Surrogate-model predictions

rhombohedral perovskite LaAlO<sub>3</sub>, nearest-neighbor S<sub>O</sub>–Va<sub>Al</sub> pair
functional: estimated HSE06 hybrid DFT
binding energy E<sub>b</sub> for (S<sub>O</sub>-Va<sub>Al</sub>)′ formed from S<sub>O</sub><sup>••</sup> + Va<sub>Al</sub>′′′ (positive means attraction): 2.8 eV

zinc-blende BAs, pair made of an As-on-B antisite defect and Zn at the B position
functional: ML-estimated HSE06 hybrid DFT
binding energy E<sub>b</sub> for (As<sub>B</sub>-Zn<sub>B</sub>)<sup>×</sup> formed from As<sub>B</sub><sup>•</sup> + Zn<sub>B</sub>′ (positive means attraction): 0.47 eV

hexagonal La<sub>2</sub>O<sub>3</sub> in P-3m1, nearest-neighbor Hf<sub>La</sub>–S<sub>O</sub> pair
functional: ML-estimated HSE06 hybrid DFT
binding energy E<sub>b</sub> for Fermi level in the middle of the gap (positive means attraction): 0.63 eV

m-HfO<sub>2</sub>, nearest-neighbor As<sub>Hf</sub>–Sr<sub>Hf</sub> pair
functional: ML-HSE06 hybrid DFT
binding energy E<sub>b</sub> for (As<sub>Hf</sub>-Sr<sub>Hf</sub>)<sup>••</sup> formed from As<sub>Hf</sub><sup>•</sup> + Sr<sub>Hf</sub><sup>•</sup> (positive means attraction): 0.71 eV

wurtzite AlN, nearest-neighbor Fe<sub>Al</sub>–P<sub>N</sub> pair
functional: estimated HSE06 hybrid DFT
binding energy E<sub>b</sub> for (Fe<sub>Al</sub>-P<sub>N</sub>)<sup>•</sup> formed from Fe<sub>Al</sub><sup>×</sup> + P<sub>N</sub><sup>•</sup> (positive means attraction): 1.07 eV

sinoite (Si<sub>2</sub>N<sub>2</sub>O), nearest-neighbor C<sub>N</sub>–K<sub>Si</sub> pair
functional: ML-HSE06 hybrid DFT
binding energy E<sub>b</sub> for Fermi level at the conduction band minimum (positive means attraction): -2.16 eV

zinc-blende GaAs in F-43m, Sn on Ga's site next to interstitial Li
functional: surrogate HSE06 hybrid DFT
binding energy E<sub>b</sub> for (Sn<sub>Ga</sub>-Li<sub>i</sub>)<sup>×</sup> formed from Sn<sub>Ga</sub><sup>•</sup> + Li<sub>i</sub><sup>•</sup> + 2 e⁻ (positive means attraction): -0.05 eV

rutile GeO<sub>2</sub>, nearest-neighbor As<sub>O</sub>–Se<sub>O</sub> pair
functional: ML-predicted HSE06 hybrid DFT
binding energy E<sub>b</sub> for (As<sub>O</sub>-Se<sub>O</sub>)<sup>•••</sup> formed from As<sub>O</sub><sup>•••</sup> + Se<sub>O</sub><sup>×</sup> (positive means attraction): 1.35 eV

zinc-blende GaP, nearest-neighbor B<sub>Ga</sub>–O<sub>P</sub> pair
functional: ML-HSE06 hybrid DFT
binding energy E<sub>b</sub> for (B<sub>Ga</sub>-O<sub>P</sub>)<sup>•</sup> formed from B<sub>Ga</sub><sup>×</sup> + O<sub>P</sub><sup>•</sup> (positive means attraction): 0.49 eV

beta-Ga<sub>2</sub>O<sub>3</sub>, nearest-neighbor Cl<sub>O</sub>–Nb<sub>Ga</sub> pair
functional: estimated HSE06 hybrid DFT
binding energy E<sub>b</sub> for Fermi level at the conduction band minimum (positive means attraction): -0.03 eV

c-Si, nearest-neighbor Cu<sub>i</sub>–Ni<sub>i</sub> pair
functional: surrogate HSE06 hybrid DFT
binding energy E<sub>b</sub> for (Cu<sub>i</sub>-Ni<sub>i</sub>)<sup>×</sup> formed from Cu<sub>i</sub><sup>×</sup> + Ni<sub>i</sub><sup>×</sup> (positive means attraction): 0.18 eV

wurtzite BeO, nearest-neighbor C<sub>O</sub>–Li<sub>i</sub> pair
functional: surrogate HSE06 hybrid DFT
binding energy E<sub>b</sub> for (C<sub>O</sub>-Li<sub>i</sub>)<sup>••</sup> formed from C<sub>O</sub><sup>•</sup> + Li<sub>i</sub><sup>•</sup> (positive means attraction): -0.23 eV